Estimates, from a fitted model

For each compound: ML-estimated volume modulus [GPa]; ML-estimated volume per atom [Å³ per atom]; ML-estimated coefficient of linear thermal expansion [ppm/°C]
Co2O3 | 240, 9.0, 8
Mg6Ge3W2O18 | 130, 11.3, 7.7
CsAsO2Na2H4 (space group P4_32_12) | 16, 16.7, 28
CeAsN | 90, 18.7, 11
In2GeSe4 | 36, 26, 14
V3Ag | 160, 14.7, 10
CeSi6 (space group Pm-3m) | 100, 18.3, 10
Nb2N0.84O0.16 | 260, 13.5, 7.1
Pd2.956Au0.092Ga0.0571Sn0.8949 | 160, 15.7, 14
Gd2Ta2B7C2 | 210, 10.7, 5.8
HGdS2 | 57, 18.8, 13
MnNiAsF | 90, 13.7, 16
K2PdBr6 | 16, 30, 41
K1.9Cs0.1S | 22, 34, 30
Cs2SeBr6 | 14, 34, 43
MnAlP | 100, 14.1, 13
O3SnZr | 27, 16.9, 13
SeWBr4 | 12, 30, 29
Sr3N2 | 61, 23, 16
Nb10CO6 | 250, 13.2, 7.5
Zr2GaO | 150, 15.9, 10
Ga0.1Sb0.9 | 39, 30, 14
PdTi2O5 | 160, 11.4, 7.2
SrTbNi | 30, 30, 17